Machine-learning estimates for possibly hypothetical materials (not calculations)

With ML-r2SCAN with HSE06 band edges, we obtain for NbGe2/AlN(10-10) (remark: this method failed a lab check) an n-type Schottky barrier height of 2.38 eV.
With ML-r2SCAN with HSE06 band edges, we obtain for antisite Cs on the In sublattice in Cs6InAs3 in P2_1/m, no. 11 (in the growth that favours it most) (remark: further charges may be stable) a formation energy with the Fermi level at midgap of 1.23 eV.
With ML-r2SCAN meta-GGA, we obtain for Mg3Pb on amorphous ZrO2 (remark: a learned potential made the glass) a work of separation W_sep without relaxation of 1.81 J m-2.
With ML-r2SCAN meta-GGA, we obtain for CuNiTe3 in Cmc21 a predicted bandgap of 0.00 eV.